Output of a DFT surrogate for real and hypothetical materials (not calculations)

- hexagonal Ba1 Cu1 Ga2 Pd4 (P-6m2): ML-DFT-r2SCAN colour CIELAB (L*) 78.0
- tetragonal Ga17 La4 V3 (P-4m2): ML-DFT-r2SCAN colour CIELAB (L*) 80.4
- orthorhombic Ga1 Rh2 Y2 (Cmcm): ML-DFT-r2SCAN colour CIELAB (L*) 75.1
- trigonal Ag2 Bi2 La1 Sb4 Sn4 (P-31m): ML-r²SCAN+rVV10 colour CIELAB (L*) 86.1
- Zr4IrRu (I422): ML-DFT-r2SCAN colour CIELAB (L*) 79.5
- Cr47C48S (P-62m): ML-DFT-r2SCAN colour CIELAB (L*) 78.7
- Sr2PdAu (P21/m): ML-DFT-r2SCAN colour CIELAB (L*) 74.8
- orthorhombic Al1 Au4 In1 Sc1 Y2 Zn1 (Cmmm): ML-DFT-r2SCAN colour CIELAB (L*) 78.3
- rhombohedral B1 Be1 Ca1 Co2 Cu2 (R-3m): ML-DFT-r2SCAN colour CIELAB (L*) 77.5
- Co2IrAl8 (P4/mmm): ML-DFT-r2SCAN colour CIELAB (L*) 73.2
- ScNi2Ag (I4/mmm): ML-DFT-r2SCAN colour CIELAB (L*) 79.4
- orthorhombic Cu2 Rh1 Sc6 (Immm): ML-DFT-r2SCAN colour CIELAB (L*) 78.5
- monoclinic Al2 Sr3 Ti4 (C2/m): ML-DFT-r2SCAN colour CIELAB (L*) 77.2
- tetragonal Ag2 Fe1 Pt4 Sn3 (I4/m): ML-DFT-r2SCAN colour CIELAB (L*) 79.2
- Al4Zn2In2Ag27B (P4/mmm): ML-DFT-r2SCAN colour CIELAB (L*) 89.9
- orthorhombic Ge3 Mg2 (Cmcm): ML-DFT-r2SCAN colour CIELAB (L*) 77.3
- LaAg9Zn3 (C2/m): ML-DFT-r2SCAN colour CIELAB (L*) 89.1
- tetragonal Ca1 Mg4 Pt2 (P4₂/mnm): ML-DFT-r2SCAN colour CIELAB (L*) 86.1
- orthorhombic Hf1 Sb1 Te3 (Pnma): ML-DFT-r2SCAN colour CIELAB (L*) 70.4
- triclinic Al4 C2 Co7 La2 Ni2 (P-1): ML-DFT-r2SCAN colour CIELAB (L*) 76.3
- Sn3Bi2 (P63/mmc): ML-r²SCAN+rVV10 colour CIELAB (L*) 92.4
- hexagonal La12 Sn1 Zn5 (P6₃/mmc): ML-DFT-r2SCAN colour CIELAB (L*) 84.8
- SiBe6Ge (C2/m): ML-DFT-r2SCAN colour CIELAB (L*) 80.6
- rhombohedral Ag4 In2 S9 Ta1 (R3c): ML-r²SCAN+rVV10 colour CIELAB (L*) 57.2